Estimated by a model fitted to DFT

Compound & Method & W$_{sep}$ [J/m²] \\
\hline
P6$_{3}$/mmc Hf(0001)/Fddd TiSi$_{2}$(001) & ML-estimated r2SCAN+rVV10 & 4.04 \\